Surrogate-model predictions

Task: estimate the surrogate r²SCAN+rVV10 result for CaSnO3(001) with a Ba(110) overlayer (remark: this method failed a lab check: a work of adhesion's change between two substrates).
Answer: ideal work of separation (W_sep) 2.49 J/m2

Task: estimate the surrogate r²SCAN+rVV10 result for a Fm-3m Pd(100)/Fm-3m HgF2(100) stack (remark: this method failed a lab check: work of separation).
Answer: separation work 1.95 J/m2

Task: estimate the surrogate r²SCAN+rVV10 result for Pm-3m NbO(110) on Pnnm NiSb2(110).
Answer: separation work 1.92 J/m2

Q: What does surrogate r²SCAN+rVV10 give for I-42m NiSi3P4(102) on P2/c MgWO4(110)?
A: The separation work is 0.84 J/m2.

Task: estimate the surrogate r²SCAN+rVV10 result for a Fd-3m MgAl2O4(110)/Pbcn CaNb2O6(100) stack.
Answer: separation work 0.93 J/m2

Task: estimate the surrogate r²SCAN+rVV10 result for a Cmcm SrSn(010)/Im-3m V(100) stack.
Answer: separation work 1.35 J/m2

Q: What does surrogate r²SCAN+rVV10 give for Re-terminated ReB2(0001) with a Pb(001) overlayer (remark: this method has passed no lab check, and failed one on pairs that react)?
A: The ideal work of separation (W_sep) is 2.41 J/m2.

Task: estimate the surrogate r²SCAN+rVV10 result for a P63/mmc Zr3Al3C5(0001)/P63/mmc Ti2GaN(0001) stack.
Answer: separation work 3.88 J/m2

Q: What does surrogate r²SCAN+rVV10 give for a Cmcm TlI(010)/F-43m BeS(110) stack?
A: The separation work is 0.28 J/m2.

Q: What does surrogate r²SCAN+rVV10 give for an I4/mcm Mo5Si3(110)/Pm-3m HfRu(100) stack?
A: The separation work is 4.6 J/m2.

Task: estimate the surrogate r²SCAN+rVV10 result for Im-3m Li(110) on I4/mmm Bi2O2Se(103) (remark: this method failed a lab check: work of separation).
Answer: separation work 1.71 J/m2

Q: What does surrogate r²SCAN+rVV10 give for a Fm-3m BaF2(111)/Fm-3m NaCl(100) stack?
A: The separation work is 0.44 J/m2.

Task: estimate the surrogate r²SCAN+rVV10 result for Al-terminated Ta2AlC(0001) with a TiAl(101) overlayer (remark: this method has passed no lab check, and failed one on pairs that react).
Answer: ideal work of separation (W_sep) 3.3 J/m2

Task: estimate the surrogate r²SCAN+rVV10 result for R-3m NaYS2(10-14) on Cmc21 BaMgF4(010).
Answer: separation work 0.78 J/m2

Q: What does surrogate r²SCAN+rVV10 give for CuPd(110) on HfO2(111) (baddeleyite structure) (remark: this method failed a lab check: a work of adhesion's change between two substrates)?
A: The ideal work of separation (W_sep) is 1.21 J/m2.

Task: estimate the surrogate r²SCAN+rVV10 result for a C2/c ZrMo2O8(20-1)/I-42m Cu2HgGeS4(001) stack.
Answer: separation work 0.43 J/m2

Task: estimate the surrogate r²SCAN+rVV10 result for a Fm-3m Ag(100)/P2/c LuTaO4(010) stack (remark: this method failed a lab check: work of separation).
Answer: separation work 0.58 J/m2

Q: What does surrogate r²SCAN+rVV10 give for a P63/mmc Mg(0001)/Fm-3m Ar(111) stack (remark: this method failed a lab check: work of separation)?
A: The separation work is 0.14 J/m2.

Q: What does surrogate r²SCAN+rVV10 give for a Fm-3m Ir(110)/I4/mmm NbGa3(001) stack?
A: The separation work is 4.86 J/m2.

Task: estimate the surrogate r²SCAN+rVV10 result for a P-62m TaN(10-11)/P4/mmm MnIr(112) stack.
Answer: separation work 3.31 J/m2

Task: estimate the surrogate r²SCAN+rVV10 result for Fd-3m YPt2(100) on P4/nmm PrOBr(001) (remark: this method failed a lab check: work of separation).
Answer: separation work 0.56 J/m2

Q: What does surrogate r²SCAN+rVV10 give for an I4/mcm Ta2Ni(110)/P63/mmc Er(10-11) stack?
A: The separation work is 3.81 J/m2.

Task: estimate the surrogate r²SCAN+rVV10 result for a Fm-3m SrO(100)/P43212 Cu2S(102) stack.
Answer: separation work 0.96 J/m2

Q: What does surrogate r²SCAN+rVV10 give for a Pm-3m RuAl(110)/I4/mcm Ta2Ni(211) stack?
A: The separation work is 5.22 J/m2.

Task: estimate the surrogate r²SCAN+rVV10 result for Pm-3m ZrRh3(100) on Amm2 KNbO3(010) (remark: this method failed a lab check: work of separation).
Answer: separation work 1.61 J/m2

Q: What does surrogate r²SCAN+rVV10 give for an Im-3m Fe(110)/Pm-3n V3Sb(110) stack?
A: The separation work is 5.35 J/m2.

Task: estimate the surrogate r²SCAN+rVV10 result for a P6/mmm HfB2(10-11)/Cmcm ScGe(111) stack.
Answer: separation work 2.4 J/m2

Q: What does surrogate r²SCAN+rVV10 give for a Pm-3m TmIn3(100)/P42/m PdS(001) stack (remark: this method failed a lab check: work of separation)?
A: The separation work is 2.63 J/m2.

Task: estimate the surrogate r²SCAN+rVV10 result for C2/c Cu6Sn5(110) on R-3m CaCN2(11-20) (remark: this method failed a lab check: work of separation).
Answer: separation work 0.79 J/m2

Task: estimate the surrogate r²SCAN+rVV10 result for CaSnO3(001) with a CoAl(110) overlayer (remark: this method failed a lab check: a work of adhesion's change between two substrates).
Answer: ideal work of separation (W_sep) 2.38 J/m2

Q: What does surrogate r²SCAN+rVV10 give for an I41md NbP(101)/Cmcm NbB(010) stack?
A: The separation work is 4.28 J/m2.

Q: What does surrogate r²SCAN+rVV10 give for Fm-3m TaC(100) on P42/mmc PtS(001) (remark: this method failed a lab check: work of separation)?
A: The separation work is 0.99 J/m2.